Formula & Symmetry & Case & Functional & Remark & Result \\
\hline
Ag2 Mg1 S1 Se3 Si1 & Cm, #8 & gold dopant on a selenium site (AuSe), in the growth that favours it most & ML-r2SCAN with HSE06 band edges & further charges may be stable & formation energy (E$_F$ = E$_g$/2) 1.72 eV \\
amorphous Ga18Al20Se62 & - & - & ML-r2SCAN with HSE06's shift & a learned potential made the glass; this method failed a lab check & predicted Tauc gap 2.21 eV \\
Sr2GeO3 & Pnma & - & ML-r²SCAN & without LO-TO splitting & highest phonon wavenumber at q = 0 (without LO–TO splitting) 659 1/cm \\
Cr & Im-3m & dilute Mn solute & ML-r²SCAN & - & solution energy referenced to the solute's elemental chemical potential 0.26 eV \\